At the ML-DFT-HSE06 level, PdAlSi2P4 (I-4) shows a heat of formation of -0.35 eV per atom.

According to ML-r²SCAN+rVV10, ordered LiScGeSe$_{0.75}$S$_{2.25}$ (P-3) has a heat of formation of -1.40 eV per atom.

At the ML-r²SCAN+rVV10 level, CsKTe (Pnma) shows a heat of formation of -1.26 eV per atom.

At the ML-DFT-r2SCAN level, V$_{3}$Hg$_{2}$AgSr$_{2}$O$_{12}$ (P-1) shows a heat of formation of -2.20 eV per atom.

According to ML-DFT-r2SCAN, AuPdAgScSr$_{4}$ (R-3m) has a heat of formation of -0.39 eV per atom.

At the ML-DFT-r2SCAN level, Pd2ZrIn (P4mm) shows a heat of formation of -0.66 eV per atom.

According to ML-DFT-r2SCAN, SnNbSc$_{2}$C (P4/mmm) has a heat of formation of -0.64 eV per atom.

At the ML-r²SCAN+rVV10 level, GaSiSe$_{3}$ (P-31m) shows a heat of formation of -0.51 eV per atom.

At the ML-r²SCAN+rVV10 level, Bi$_{9}$U$_{6}$Sm (C2/m) shows a heat of formation of -0.49 eV per atom.

According to ML-DFT-r2SCAN, Al$_{2}$Zr$_{3}$Si$_{5}$ (Pmmn) has a heat of formation of -0.61 eV per atom.

At the ML-DFT-r2SCAN level, Al$_{2}$Ag$_{9}$Ba$_{3}$ (Immm) shows a heat of formation of -0.18 eV per atom.

At the ML-DFT-r2SCAN level, BaCrGeO6 (P-1) shows a heat of formation of -2.22 eV per atom.

At the ML-DFT-r2SCAN level, AgCuSb$_{2}$Te$_{2}$Se$_{6}$O$_{6}$ (P-31c) shows a heat of formation of -0.56 eV per atom.

According to ML-DFT-r2SCAN, Sr2Au3Bi (Pmm2) has a heat of formation of -0.77 eV per atom.

At the ML-DFT-r2SCAN level, Al4Sn2Cu (P21/m) shows a heat of formation of 0.07 eV per atom.

According to ML-DFT-r2SCAN, Nd3Mn8CoSiB2 (R3) has a heat of formation of -0.19 eV per atom.

At the ML-DFT-r2SCAN level, VTi$_{3}$YbSiN$_{3}$ (Cmcm) shows a heat of formation of -1.46 eV per atom.

At the ML-r²SCANh level, Fe2SiGeH2O8 (Cm) shows a heat of formation of -1.89 eV per atom.

At the ML-DFT-r2SCAN level, AlBaSe$_{2}$ (P4/nmm) shows a heat of formation of -1.48 eV per atom.

At the ML-DFT-PBEsol level, Sn$_{3}$RuCa (Pm-3n) shows a heat of formation of -0.35 eV per atom.

At the ML-r²SCAN+U+rVV10 level, Mo$_{2}$Mn$_{4}$O$_{7}$F$_{7}$ (Pm-3) shows a heat of formation of -2.45 eV per atom.

At the ML-r²SCAN+rVV10 level, ordered Mg$_{0.5}$Cd$_{0.5}$VSe$_{3}$ (P1) shows a heat of formation of -0.88 eV per atom.

At the ML-DFT-r2SCAN level, V$_{6}$NbZr$_{3}$Ge$_{2}$ (P3m1) shows a heat of formation of -0.25 eV per atom.

According to ML-DFT-r2SCAN, Cr2Ru3Ir3 (Pm) has a heat of formation of -0.13 eV per atom.